ML estimates for possibly hypothetical materials.

Compound & Theory & Remark & Electron Schottky barrier [eV] \\
\hline
P-421c Pd4Se(110) on Cmc21 Zn2PN3(100) & ML-r2SCAN+rVV10 with HSE06 band edges & this method failed a lab check & 2.6 \\
P21/m TaSe3(001) on P42/mnm MgF2(110) & ML-r2SCAN+rVV10 with HSE06 band edges & this method failed a lab check & 3.6 \\
cubic BaNbO$_3$(110)/rhombohedral KLaTe$_2$(0001) interface, fit 3 & ML-r2SCAN+rVV10 with HSE06 band edges & this method failed a lab check & 1.3 \\
cubic TiRu(110)/rhombohedral RbLuO$_2$(10$\bar{1}$4) interface & ML-r2SCAN+rVV10 with HSE06 band edges & this method failed a lab check & 1.3 \\